Q: What does ML-DFT (r2SCAN) give for amorphous Si-As-Sb (22 at.% As and 3 at.% Sb, balance Si) (remark: a learned potential made the glass)?
A: The ε(0) is 14.

Q: What does ML-DFT (r2SCAN) give for amorphous Hf55Ti27Si18 oxide (remark: a learned potential made the glass)?
A: The ε(0) is 17.

Q: What does ML-DFT (r2SCAN) give for amorphous Ta83Si9Ti8 oxide (remark: a learned potential made the glass)?
A: The ε(0) is 17.

Task: estimate the ML-DFT (r2SCAN) result for amorphous SiMgON (36.7 at.% Si, 7 at.% Mg, 8.5 at.% O and 47.9 at.% N) (remark: a learned potential made the glass).
Answer: ε(0) 9

Task: estimate the ML-DFT (r2SCAN) result for amorphous silicon aluminum niobium oxide (Si0.52Al0.27Nb0.21O1.97) (remark: a learned potential made the glass).
Answer: ε(0) 6.4

Task: estimate the ML-DFT (r2SCAN) result for amorphous Bi69Fe31 oxide (remark: a learned potential made the glass).
Answer: ε(0) 24

Q: What does ML-DFT (r2SCAN) give for amorphous As7Se89Te4 (remark: a learned potential made the glass)?
A: The ε(0) is 9.

Q: What does ML-DFT (r2SCAN) give for amorphous zirconium tantalum hafnium oxide (Zr0.79Ta0.13Hf0.08O2.065) (remark: a learned potential made the glass)?
A: The ε(0) is 23.

Q: What does ML-DFT (r2SCAN) give for amorphous La48Zr44Nb8 oxide (remark: a learned potential made the glass)?
A: The ε(0) is 25.

Q: What does ML-DFT (r2SCAN) give for amorphous AlSiHfON (15.6 at.% Al, 11.5 at.% Si, 10 at.% Hf, 55.3 at.% O and 7.5 at.% N) (remark: a learned potential made the glass)?
A: The ε(0) is 10.

Task: estimate the ML-DFT (r2SCAN) result for amorphous indium silicon tungsten oxide (In0.46Si0.36W0.18O1.95) (remark: a learned potential made the glass).
Answer: ε(0) 10

Task: estimate the ML-DFT (r2SCAN) result for amorphous La53Al35Ti12 oxide (remark: a learned potential made the glass).
Answer: ε(0) 19

Task: estimate the ML-DFT (r2SCAN) result for amorphous P-S-Si (37 at.% S and 20 at.% Si, balance P) (remark: a learned potential made the glass).
Answer: ε(0) 6.5

Q: What does ML-DFT (r2SCAN) give for amorphous Pb-Ba-O (cation ratio Pb:Ba = 61:39) (remark: a learned potential made the glass)?
A: The ε(0) is 15.

Q: What does ML-DFT (r2SCAN) give for amorphous Ti-Zr-O (cation ratio Ti:Zr = 69:31) (remark: a learned potential made the glass)?
A: The ε(0) is 29.

Task: estimate the ML-DFT (r2SCAN) result for amorphous W19Si13Se68 (remark: a learned potential made the glass).
Answer: ε(0) 9

Q: What does ML-DFT (r2SCAN) give for amorphous Si51S20Te29 (remark: a learned potential made the glass)?
A: The ε(0) is 10.

Task: estimate the ML-DFT (r2SCAN) result for amorphous silicon lanthanum titanium oxide (Si0.67La0.29Ti0.04O1.855) (remark: a learned potential made the glass).
Answer: ε(0) 10

Task: estimate the ML-DFT (r2SCAN) result for amorphous Si87Ga10Mo3 oxynitride with 46% N (remark: a learned potential made the glass).
Answer: ε(0) 6.8

Task: estimate the ML-DFT (r2SCAN) result for amorphous tantalum indium tin oxide (Ta0.68In0.21Sn0.11O2.235) (remark: a learned potential made the glass).
Answer: ε(0) 17

Q: What does ML-DFT (r2SCAN) give for amorphous lanthanum barium zirconium oxide (La0.86Ba0.1Zr0.04O1.47) (remark: a learned potential made the glass)?
A: The ε(0) is 25.

Q: What does ML-DFT (r2SCAN) give for amorphous yttrium niobium oxide (Y0.58Nb0.42O1.92) (remark: a learned potential made the glass)?
A: The ε(0) is 21.

Task: estimate the ML-DFT (r2SCAN) result for amorphous Te-H-C (20 at.% H and 12 at.% C, balance Te, mass density 2.540 g cm⁻³) (remark: a learned potential made the glass).
Answer: ε(0) 25

Task: estimate the ML-DFT (r2SCAN) result for amorphous indium zinc germanium oxide (In0.68Zn0.16Ge0.16O1.5) (remark: a learned potential made the glass).
Answer: ε(0) 15